Estimates from a network trained on simulations for materials that may not exist

ML-HSE06 + spin-orbit coupling gives the junction between In0.0625Al0.25Ga0.6875N and Mg0.3125Cd0.25Zn0.4375O, (10−10) orientation, at the in-plane lattice constant of Mg0.1875Zn0.8125O (remark: this method failed a lab check) a VBO (In0.0625Al0.25Ga0.6875N relative to Mg0.3125Cd0.25Zn0.4375O) of 0.12 eV.

ML-r²SCAN gives nickel containing dissolved beryllium at 550 kelvin an intergranular segregation free energy of -0.39 eV.

ML-r²SCAN predicts that a neutral Mg vacancy in Mg2V3Cu2Ir in P4/mmm (Mg-rich) has a formation energy E_f of 1.59 eV.

ML-r²SCAN+U predicts that Ba3VSn2O9 in P-3m1 has a bulk elastic modulus of 163 GPa.